Rough figures, taken from calculations and perturbed at random.

The approximate HSE06 data give the (1-/2-) defect level below the bottom of the conduction band for F incorporated on the O sublattice complexed with a missing Si atom in sinoite (Si₂N₂O) as 3.50 eV.
Using approximate HSE06, we find that the (1+/0) defect level below the bottom of the conduction band for Al incorporated on the Mg sublattice complexed with N incorporated on the O sublattice in MgO is 4.9 eV.
Note on C incorporated on the O sublattice complexed with Si incorporated on the Hf sublattice in ferroelectric orthorhombic HfO₂ (remark: the host may rearrange around C_O–Si_Hf(+6); C_O–Si_Hf(+6) may not be converged): (6+/4+) defect level below the bottom of the conduction band with approximate HSE06 is about 4.64 eV.
For a Ga antisite on the As site complexed with In incorporated on the Ga sublattice in GaAs, the approximate HSE06 (1+/0) defect level below the bottom of the conduction band is 1.53 eV.
This section concerns F incorporated on the O sublattice complexed with Zr incorporated on the Hf sublattice in baddeleyite-type HfO₂, whose (1+/0) defect level below the bottom of the conduction band in approximate HSE06 is 1.00 eV.
The approximate HSE06 value of the (0/2-) defect level below the bottom of the conduction band for La incorporated on the Ca sublattice complexed with O incorporated on the F sublattice in fluorite CaF₂ (remark: the host may rearrange around La_Ca–O_F(-2)) is about 0.64 eV.
Q: What is the approximate HSE06 (2+/1+) defect level below the bottom of the conduction band for Ag incorporated on the Zn sublattice complexed with Sn incorporated on the Zn sublattice in ZnO? A: about 2.06 eV.
The (1+/1-) defect level below the bottom of the conduction band obtained with approximate HSE06 for Ge incorporated on the La sublattice complexed with Y incorporated on the La sublattice in hexagonal La₂O₃ (remark: Ge_La–Y_La(-1) has rearranged away from the named sites; the host may rearrange around Ge_La–Y_La(-1)) is 2.09 eV.
The approximate HSE06 functional places the (1-/2-) defect level below the bottom of the conduction band for a vacancy of O next to a vacancy of O in monoclinic ZrO2 (P21/c) at 0.39 eV.
Approximate HSE06 puts the (1-/2-) defect level below the bottom of the conduction band for C incorporated on the Si sublattice complexed with Hf incorporated on the Si sublattice in β-Si₃N₄ at 2.0 eV.
Going by approximate HSE06, the (1+/1-) defect level below the bottom of the conduction band for a Si antisite on the N site in beta-Si₃N₄ should be about 2.37 eV.
We report the approximate HSE06 (0/1-) defect level below the bottom of the conduction band for Mg incorporated on the Al sublattice in rhombohedral AlLaO₃ (R3̄c) as 4.78 eV.
The approximate HSE06 result for the (3+/1+) defect level below the bottom of the conduction band of F incorporated on the C sublattice complexed with a Si antisite on the C site in 4H-SiC (P6₃mc) is 2.49 eV.
Here the (1-/2-) defect level below the bottom of the conduction band for Zn on Ga's site next to a vacancy of Ga in CuAu-I ordered InGaAs2 (P-4m2, an ordered alloy) (remark: Zn_Ga–v_Ga(-1) can rearrange into a lower defect; Zn_Ga–v_Ga(-2) is lower with its parts further apart; the host may rearrange around Zn_Ga–v_Ga(-2); Zn_Ga–v_Ga can rearrange into a lower defect) is given by approximate HSE06 as about 0.49 eV.
What does approximate HSE06 give for the (2-/4-) defect level below the bottom of the conduction band of B incorporated on the Be sublattice complexed with interstitial H in bromellite (BeO) (remark: B_Be–H_i(-4) may not be converged)? 0.98 eV.
